Machine-learning estimates, not calculations

quartz-type GeO2, Ag on the Ge sublattice immediately neighbouring a vacant Ge site
functional: surrogate HSE06
charge-conserving binding energy for Ag_Ge(-1) + v_Ge(0) → Ag_Ge–v_Ge(-1): 2.61 eV

monoclinic ZrO2 [P21/c], Lu_Zr-Ta_Zr pair
functional: ML-estimated HSE06
binding energy (positive if they attract) (Lu_Zr(-1) + Ta_Zr(0) → Lu_Zr–Ta_Zr(-1)): 0.06 eV

monoclinic HfO2, Hf on O's site next to interstitial Cu
functional: surrogate HSE06
fixed-charge binding energy for Hf_O(-1) + Cu_i(-1) → Hf_O–Cu_i(-2): 1.45 eV

ceria (CeO2) [Fm-3m], complex of the Zr-on-Ce substitution and substitutional Sr on the Ce site at nearest-neighbour separation
functional: ML-estimated HSE06
neutral complex dissociation energy: 0.68 eV

4H-SiC, Sb on Si's site next to a vacancy of C
functional: surrogate HSE06
reaction energy gain for Sb_Si(+1) + v_C(-1) → Sb_Si–v_C(0): 2.55 eV

β-Ga2O3, Cu on Ga's site next to Se on O's site
functional: ML-estimated HSE06
fixed-charge binding energy for Cu_Ga(+1) + Se_O(+4) → Cu_Ga–Se_O(+5): 2.93 eV

hexagonal GaN, nearest-neighbor pair of S replacing a N atom and Mn in place of one Ga atom
functional: estimated HSE06
defect-pair binding energy for Mn_Ga(-1) + S_N(+1) → Mn_Ga–S_N(0): 0.85 eV

Hf0.5Zr0.5O2 in hafnia's polar orthorhombic form, with Hf and Zr in alternate (001) planes, Ga in place of one Hf atom next to Na on the Hf site
functional: ML-HSE06
binding energy (Fermi level at mid-gap): -0.2 eV

θ-Al2O3, single Sr atom replacing Al next to a single Na interstitial
functional: ML-HSE06
complex binding energy for total charge 0: 0.79 eV

hexagonal La2O3, nearest-neighbor pair of a vacancy on the O site and a Mg_La substitution
functional: ML-estimated HSE06
equilibrium binding energy at mid-gap: 0.75 eV

orthorhombic Si2N2O, Ga on O's site next to a vacancy of Si
functional: ML-estimated HSE06
binding energy of the complex formed via Ga_O(0) + v_Si(-2) → Ga_O–v_Si(-2): 5.83 eV

α-quartz SiO2, complex of I substituting for O and an empty Si lattice site at nearest-neighbour separation
functional: estimated HSE06
charge-neutral pair binding energy: 9.34 eV

C [Fd-3m], nearest-neighbour configuration of the Be_C substitutional defect and In on the C sublattice
functional: ML-estimated HSE06
binding energy of the neutral pair: 6.07 eV

zinc-blende ZnTe, nearest-neighbor pair of an extra, interstitial nitrogen atom and carbon in place of one tellurium atom
functional: estimated HSE06
reaction energy gain for C_Te(-2) + N_i(+1) → C_Te–N_i(-1): 1.76 eV

silicon, Sc on Si's site next to interstitial N
functional: surrogate HSE06
pair binding energy at total charge +1: 1.32 eV

bulk 2H-WS2, nearest-neighbor pair of Se in place of one S atom and P replacing a W atom
functional: surrogate HSE06
neutral-state association energy: -0.06 eV